All values below are estimates from a machine-learned model of what the named method would give, not calculations or measurements. Some random noise has been added.

We consider an overlayer of Ga(010) on ThO2(110) with F at an areal density of 2.7 nm^-2 at the buried interface (remark: not checked against measurements), for which the estimated r2SCAN relaxed separation work (lower of the values for leaving the impurity on the film or on the substrate) is about 1.0 J m-2.
Using estimated r²SCAN+rVV10, we find that the relaxed work of adhesion for a film of CuZn(110) on CoSi(110) with 2.8 Cl atoms per square nanometre at the interface (remark: this method has passed no lab check, and failed one on pairs that react) is 1.58 J m-2.
For the H<sub>As</sub>–Mg<sub>In</sub> complex in CuAu-I ordered InGaAs<sub>2</sub> (chemically ordered alloy), we find the estimated HSE06 complex binding energy (energy cost of separating the pair) for neutral defects to be 0.8 eV.
The E$_b$ (positive means attraction) for neutral defects that estimated HSE06 assigns to the complex formed by silver on a lattice site and carbon on a lattice site in Si is about 0.15 eV.
Estimated r2SCAN | one Sn atom in place of a host Si atom sitting between the In0.9P0.1O1.6 film and the Si(001) surface (remark: an idealized interface; a learned potential made the glass) | segregation energy per dopant atom | 0.27 eV
For an interstitial chromium atom paired with a substitutional rhenium dopant in diamond (carbon), the estimated HSE06 pairing energy (positive means attraction) for neutral defects is 4.87 eV.
Method: estimated HSE06; property: binding energy (positive if they attract) (between neutral defects); structure: a W–Zn defect pair (W_{i}–Zn_{Al}) in theta-aluminium oxide; value: about 6.0 eV.
Within estimated HSE06, the E_bind for neutral defects (energy released on pairing) for the vacancy-Ag pair (Vac_Ga–Ag_i) in ZnGaInO4 (P2/m, monoclinic, an ordered alloy) comes to about 6.1 eV.
In the estimated r2SCAN description of a film of Ag(111) on baddeleyite-structured HfO2(001) with 1.2e15 S atoms per square centimetre at the interface (remark: not checked against measurements), the film-substrate work of separation (including relaxation, with the impurity remaining on the surface where it is more stable) is 0.0 J m-2.
If you need the separation energy per unit area (after relaxation, impurity kept on the side that minimizes the energy) for a film of Au(001) on CoSi(110) with F at a dose of 1.1e15 cm^-2 at the interface (remark: not checked against measurements), estimated r2SCAN gives 0.1 J m-2.
Modelling an extra Zn atom between lattice sites trapped by a vacancy decorated with four Be on adjacent substitutional sites in α-germanium with estimated HSE06, one finds that the attachment energy (one extra neutral interstitial joining a neutral cluster, positive if bound) is about 2.8 eV.
In this work, the energy of segregation (dopant at the optimal interface site minus dopant in the semiconductor) for Co (hcp) on Si(001) with a single C atom replacing Si at the interface (remark: an idealized interface) at the estimated r2SCAN level is -0.8 eV.
In the estimated HSE06 description of the Mn_{Ge}–Cr_{Ge} complex in Ge, the pair binding energy (neutral pair from neutral constituents, energy released on pairing) is 2.2 eV.
Using estimated r2SCAN, we find that the relaxed interfacial work of separation for the Ta(110)/ZrN(001) junction incorporating O at an areal density of 13.4 nm^-2 (remark: not checked against measurements) is 2.1 J m-2.
If estimated HSE06 is used for the Mg_Ge-Li_Ge associate in zinc-blende Si₀.₅Ge₀.₅ (compositionally ordered alloy), the resulting pair binding energy for neutral defects (positive means attraction) is 2.1 eV.
